Properties predicted by machine learning for known or invented materials (not calculations):

We ran ML-r²SCAN+rVV10 with HSE06 band edges on the monoclinic SrAl4O7(100)/tetragonal SnO2(101) heterojunction, coincidence cell 3 and found that its Ev(SrAl4O7) - Ev(SnO2) is 0.33 eV.

When the cubic ZrO2(111)/AlSe(0001) (P6_3/mmc) heterojunction is calculated with ML-r²SCAN+rVV10 with HSE06 band edges, the Ev(ZrO2) - Ev(AlSe) is -2.17 eV.

We ran ML-r²SCAN+rVV10 with HSE06 band edges on the monoclinic HfS3(001)/TiO2(100) (P4_2/mnm) heterojunction and found that its Ev(HfS3) - Ev(TiO2) is 1.71 eV.

When the tetragonal Zr3GeO8(103)/cubic PbSe(111) heterojunction is calculated with ML-r²SCAN+rVV10 with HSE06 band edges, the Ev(Zr3GeO8) - Ev(PbSe) is -3.48 eV.